Estimates, from a fitted model

ML-estimated total thermal conductivity [W/(m K)]:
MnSbS$_{3}$ (C2/m, monoclinic): 1.46
Ag$_{3}$O$_{2}$Rb: 0.89
Si$_{0.06}$Ge$_{0.94}$: 15.3
C2/c K2TiS3: 1.45
Cmcm Os0.08Se5Ti0.92: 1.33
Sr$_{4}$Hf$_{3}$S$_{10}$ (Fmmm, orthorhombic): 1.11
CdCr$_{2}$Te$_{4}$: 2.19
CoSiTe3: 1.78
Eu$_{9}$AlIn$_{4}$Sb$_{9}$As$_{2}$: 0.96
NaTlI$_{2}$: 0.369
EuK$_{2}$Se$_{4}$Si: 1.03
Zr$_{1.12}$Ir$_{0.931}$Co$_{0.049}$Sb$_{0.9}$: 7.0
Tl9BiSe6: 0.368
KNa$_{9}$S$_{5}$: 3.33
LaZnWO: 7.5
Lu$_{3}$Ga$_{5}$O$_{12}$ (LuGG): 7.4
Dy$_{2}$Pt$_{2}$O$_{7}$: 5.9
Nd$_{2}$O$_{7}$Ti$_{0.3}$Zr$_{1.7}$: 1.59
YbCoSn: 2.32
AlVTi2: 20.2
Y0.19Al0.81N: 5.0
Cd$_{0.05}$Sr$_{0.95}$Se: 4.01
BaLaFeS$_{0.05}$Cu$_{0.95}$O$_{5.49}$: 3.71
Sr$_{3}$N$_{2}$ (tristrontium dinitride): 2.41
RbAg$_{2}$I$_{3}$: 0.164
Mn$_{2}$SnSe$_{4}$: 1.67
Ru$_{0.96}$Ir$_{0.04}$O$_{2}$: 30.0
Mg$_{2}$Ge$_{0.06}$Si$_{0.94}$: 5.2
TaCoO4: 5.3
Zr$_{9}$O$_{2}$: 7.0
Fe0.95Se0.06O0.94: 4.00
Sc1.29Y0.71Si2O7: 5.8